Predictions of a model fitted to DFT for possibly hypothetical materials:

## ZnCdGe2As4 (space group #121), (102) surface plane
ML-r2SCAN meta-GGA results
Ead of O using r²SCAN: 0.53 eV

## CoNiCuO4 (space group #12), (101) surface plane
ML-r2SCAN meta-GGA results
r2SCAN-calculated adsorption energy E_ads for CH3: -0.46 eV

## Ti2CFe (space group #123), (001) surface plane
an ML model of the study of adsorption in HSE06 (starting from r2SCAN+rVV10's structures) results
HSE06 adsorption energy of CO: -3.32 eV

## Th4C5 (space group #55), (110) surface plane
ML-RPBE results
DFT-RPBE adsorption energy E_ads of H: -0.87 eV

## Pd5Ag2Sr (space group #71), (103) surface plane
ML-r2SCAN meta-GGA results
r2SCAN-calculated adsorption energy E_ads for H2O: -0.66 eV

## Cr4AlSiC2 (space group P-6m2), (20-21) surface
an ML model of the study of adsorption in HSE06 (starting from r2SCAN's structures) results
HSE06 ΔE_ads(O): -1.23 eV

## HfSnO4 (space group Pc), (010) surface
an ML model of the study of adsorption in HSE06 (starting from r2SCAN's structures) results
HSE06 ΔE_ads(H): -0.91 eV

## MnAl2Fe3Co5 (space group Pm-3m), (210) surface
an ML model of the study of adsorption in HSE06 (starting from r2SCAN's structures) results
HSE06 ΔE_ads(S): -2.61 eV

## Mn2GeC (space group #194), (10-10) surface plane
an ML model of the study of adsorption in HSE06+D4 (starting from r2SCAN's structures) results
energy of adsorption of hydrogen from D4-corrected HSE06: -0.16 eV

## Pd5MgAs (space group #123), (001) surface plane
ML-RPBE results
DFT-RPBE adsorption energy E_ads of H: -0.36 eV

## IrPt3Si4 (space group Pm), (011) surface
an ML model of the study of adsorption in HSE06+D4 (starting from r2SCAN's structures) results
energy of adsorption of fluorine from D4-corrected HSE06: -1.58 eV

## La3N2 (space group #166), (10-14) surface plane
an ML model of the study of adsorption in HSE06+D4 (starting from r2SCAN's structures) results
energy of adsorption of fluorine from D4-corrected HSE06: -3.16 eV